Machine-learning estimates, not calculations

orthorhombic VB(010)/orthorhombic BaCu2Se2(100) interface by ML-predicted r2SCAN+rVV10 (remark: this method failed a lab check: work of separation) => work of separation per unit area 3.2 J m⁻²
Cu3Au(111) on top of CaCO3(10−14) (calcite type) by ML-predicted r2SCAN+rVV10 (remark: this method failed a lab check: a work of adhesion's change between two substrates) => interface separation energy 0.64 J m⁻²
cubic La(111)/hexagonal BeO(11-20) interface by ML-predicted r2SCAN+rVV10 (remark: this method failed a lab check: work of separation) => work of separation per unit area 0.99 J m⁻²
cubic RuAl(110)/TaN(11-20) (P-62m) interface by ML-predicted r2SCAN+rVV10 => work of separation per unit area 3.29 J m⁻²